Machine-learning estimates, not calculations

[surrogate r2SCAN+rVV10] Fm-3m ThN(100) on R-3m KPrO2(10-14) (remark: this method failed a lab check: work of separation): ideal work of separation (W_sep) = 1.4 J m⁻²
[surrogate r2SCAN+rVV10] LaYO₃(100) (Pnma) deposited on PbClF(001) (P4/nmm): ideal work of separation (W_sep) = 0.6 J m⁻²
[surrogate r2SCAN+rVV10] Mg(0001) (P6₃/mmc) deposited on 4H SiC(0001)A (remark: this method failed a lab check: work of separation): ideal work of separation (W_sep) = 2.9 J m⁻²
[surrogate r2SCAN+rVV10] HfN(100) (Fm3̄m) deposited on In₂Si₂O₇(010) (C2/m) (remark: this method failed a lab check: work of separation): ideal work of separation (W_sep) = 2.8 J m⁻²
[surrogate r2SCAN+rVV10] Hf(101̄1) (P6₃/mmc) deposited on ThSe(100) (Fm3̄m): ideal work of separation (W_sep) = 2.1 J m⁻²
[surrogate r2SCAN+rVV10] Ge(100) (Fd3̄m) deposited on Ba₂CaWO₆(112) (I4/m): ideal work of separation (W_sep) = 1.3 J m⁻²
[surrogate r2SCAN+rVV10] Co₂FeSi(100) (Fm3̄m) deposited on Mo₂N(001) (I4₁/amd): ideal work of separation (W_sep) = 4.1 J m⁻²
[surrogate r2SCAN+rVV10] F-43m InP(110) on Pnma Sr3SiO(100): ideal work of separation (W_sep) = 1.4 J m⁻²